Machine-learning estimates for real and hypothetical materials (not calculations):

ML-r2SCAN gives NaAc2ZnS5 (Pna2_1) a polaron binding energy for holes of 81 meV.
ML-r2SCAN+rVV10 and r2SCAN predicts that BaCaMgSbP (Cmc21) has a polaron binding energy for holes of 27.0 meV.
ML-r2SCAN gives Ba3MgPdO6 (R-3c) a polaron binding energy for holes of 194 meV.
ML-r2SCAN+rVV10 and r2SCAN predicts that Ba4GeTe2 (Pbam) has a polaron binding energy for holes of 27.2 meV.